Estimates for ideal, clean interfaces

| Crystal | Theory | Remark | Result |
|---|---|---|---|
| Na₂O(111) with a CaCd₂P₂(101̄1) overlayer | estimated r2SCAN+rVV10 | - | interface separation energy 0.47 J/m² |
| InBr(110) with a Tc(0001) overlayer | estimated r2SCAN+rVV10 | this method failed a lab check: work of separation | interface separation energy 1.27 J/m² |
| Li(110) with a Pd₅B₂(201) overlayer | estimated r2SCAN+rVV10 | - | interface separation energy 2.69 J/m² |
| TlInTe₂(110) with a Ni₂B(110) overlayer | estimated r2SCAN+rVV10 | this method failed a lab check: work of separation | interface separation energy 2.24 J/m² |
| Pt₃Sn(111)/Ti-terminated 211 MAX-structured Ti₂SC(0001) stack | estimated r2SCAN+rVV10 | this method has passed no lab check, and failed one on pairs that react | work of interfacial separation per unit area 4.9 J/m² |
| AgBr(110) with an Ir(110) overlayer | estimated r2SCAN+rVV10 | this method failed a lab check: work of separation | interface separation energy 1.83 J/m² |
| Y₂BiO₂(103) with a TaP(001) overlayer | estimated r2SCAN+rVV10 | - | interface separation energy 2.98 J/m² |
| SnTe(110) with a LaCu₂(101̄0) overlayer | estimated r2SCAN+rVV10 | this method failed a lab check: work of separation | interface separation energy 1.43 J/m² |
| Im-3m Na(110) on C2/c LaNbO4(110) | estimated r2SCAN+rVV10 | this method failed a lab check: work of separation | interface separation energy 0.7 J/m² |
| NaCl(110) with a RuB₂(110) overlayer | estimated r2SCAN+rVV10 | this method failed a lab check: work of separation | interface separation energy 0.7 J/m² |
| Fm-3m Ir(111) on Pm-3m TmIn3(100) | estimated r2SCAN+rVV10 | - | interface separation energy 3.78 J/m² |
| Cu₃Al(001) with a Pb(111) overlayer | estimated r2SCAN+rVV10 | - | interface separation energy 1.72 J/m² |
| PaAs(100) with a WC(101̄0) overlayer | estimated r2SCAN+rVV10 | - | interface separation energy 2.95 J/m² |
| CaO₂H₂(0001) with a TaMoN(001) overlayer | estimated r2SCAN+rVV10 | this method failed a lab check: work of separation | interface separation energy 0.57 J/m² |
| P2/c GdTaO4(001) on Cm InGa3N4(010) [wurtzite (11-20)] | estimated r2SCAN+rVV10 | - | interface separation energy 2.27 J/m² |
| Ge₂ON₂(100) with an YB₆(111) overlayer | estimated r2SCAN+rVV10 | this method failed a lab check: work of separation | interface separation energy 2.56 J/m² |
| Ca₃Ti₂O₇(110) with a CdP₂(100) overlayer | estimated r2SCAN+rVV10 | - | interface separation energy 0.82 J/m² |
| cubic CdS(111)A with a MgB₂(0001) overlayer | estimated r2SCAN+rVV10 | this method failed a lab check: work of separation | interface separation energy 1.25 J/m² |
| BaMoO₄(001) with a HfSe₃(001) overlayer | estimated r2SCAN+rVV10 | - | interface separation energy 0.26 J/m² |
| Sr₂ZnN₂(001) with a TiPtSn(100) overlayer | estimated r2SCAN+rVV10 | - | interface separation energy 1.24 J/m² |
| TiN(001) on YB6(111) (calcium hexaboride structure) | estimated r2SCAN+rVV10 | this method has passed no lab check, and failed one on pairs that react | work of interfacial separation per unit area 1.28 J/m² |
| P63/mmc VP(10-10) on Fddd Sc2S3(001) | estimated r2SCAN+rVV10 | this method failed a lab check: work of separation | interface separation energy 0.57 J/m² |
| Cu₃Sn(100) with a Ta₅Si₃(110) overlayer | estimated r2SCAN+rVV10 | - | interface separation energy 3.42 J/m² |
| Pnnm CrB4(100) on I-4 ZnIn2Se4(100) | estimated r2SCAN+rVV10 | this method failed a lab check: work of separation | interface separation energy 1.91 J/m² |
| Re(0001) on B-ended MgB2(10−14) (aluminium diboride structure) | estimated r2SCAN+rVV10 | this method has passed no lab check, and failed one on pairs that react | work of interfacial separation per unit area 3.36 J/m² |
| V(100) with a NiAl(111) overlayer | estimated r2SCAN+rVV10 | - | interface separation energy 4.32 J/m² |
| Re(0001)/Si-terminated FeSi-structured CoSi(111) stack | estimated r2SCAN+rVV10 | this method has passed no lab check, and failed one on pairs that react | work of interfacial separation per unit area 4.32 J/m² |
| MgSe(100) with a CaZrO₃(100) overlayer | estimated r2SCAN+rVV10 | - | interface separation energy 0.81 J/m² |
| Fe(110) on TaSi2(10−11) (C40 structure) | estimated r2SCAN+rVV10 | this method has passed no lab check, and failed one on pairs that react | work of interfacial separation per unit area 4.11 J/m² |
| MgSiAs₂(101) with a BaZnO₂(011̄2) overlayer | estimated r2SCAN+rVV10 | - | interface separation energy 1.5 J/m² |
| Sn(101) with a Zr₂Se(010) overlayer | estimated r2SCAN+rVV10 | - | interface separation energy 2.17 J/m² |
| P63/mmc C(0001) on Pm-3m TbZn(110) | estimated r2SCAN+rVV10 | - | interface separation energy 1.09 J/m² |